| compound | space group | theory | hole mass [m_e] |
|---|---|---|---|
| K2TiSeTe2 | P-4m2 | ML-r²SCAN+rVV10 | 0.84 |
| NaAlB2Br7Cl3 | P1 | ML-r²SCAN+rVV10 | 8.2 |
| ZnSnO2F2 | Pmmm | ML-r²SCAN | 1.76 |
| K2Ag2HfSe4 | C222 | ML-r²SCAN+rVV10 | 0.83 |
| Na2HfGe3S9 | I4mm | ML-r²SCAN | 1.93 |
| phosphorus(III) chloride | P2_12_12_1 | ML-r²SCAN+rVV10 | 4.5 |
| Hg3(AsO4)Cl | P2_13 | ML-r²SCAN | 5.8 |
| K2ZrS4 | Pbca | ML-r²SCAN+rVV10 | 2.34 |
| Zn2V2O7 | Fd-3m | ML-r²SCAN | 1.88 |
| NaMg5CdInO8 | P-1 | ML-r²SCAN | 1.92 |
| Ba2LaInTe5 | Cmc21 | ML-r²SCAN+rVV10 | 0.82 |
| Li4Mg3Zr3Ga6O20 | P1 | ML-r²SCAN | 5.0 |